These calculated values have been blurred a little, so none is exact.

Turning to the LaOBr/WSSe vdW heterojunction (remark: this method failed a lab check: barrier for holes), the approximate r2SCAN+rVV10 with HSE06 band edges VBO (WSSe relative to LaOBr) amounts to 2.8 eV.
Using approximate r2SCAN+rVV10 with HSE06 band edges, we find that the VBO (HfS2 relative to ScOBr) for the ScOBr/HfS2 vdW heterojunction (remark: this method failed a lab check: barrier for holes) is about 1.52 eV.
Using approximate r2SCAN+rVV10 with HSE06 band edges, we find that the VBO (In2Se3-tet relative to CdPSe3) for the CdPSe3/In2Se3-tet vdW heterojunction (remark: this method failed a lab check: barrier for holes) is 0.49 eV.
Checked the approximate r2SCAN+rVV10 with HSE06 band edges VBO (WSe2 relative to MoS2) for the MoS2/WSe2 vdW heterojunction (remark: this method failed a lab check: barrier for holes) and got about 1.39 eV.
The VBO (WSe2 relative to Mo0.75W0.25Te2) that approximate r2SCAN+rVV10 with HSE06 band edges assigns to the Mo0.75W0.25Te2/WSe2 vdW heterojunction (remark: this method failed a lab check: barrier for holes) is -0.54 eV.
Density functional theory with approximate r2SCAN+rVV10 with HSE06 band edges puts the VBO (MgAl2S4 relative to HfS2) for the HfS2/MgAl2S4 vdW heterojunction (remark: this method failed a lab check: barrier for holes) at about 0.45 eV.
We consider HfSeS on HfSSe (remark: this method failed a lab check: barrier for holes), for which the approximate r2SCAN+rVV10 with HSE06 band edges VBO (HfSSe relative to HfSeS) is about -0.56 eV.
Approximate r2SCAN+rVV10 with HSE06 band edges VBO (PtSTe relative to GeH) for the GeH/PtSTe vdW heterojunction (remark: this method failed a lab check: barrier for holes): 0.28 eV.
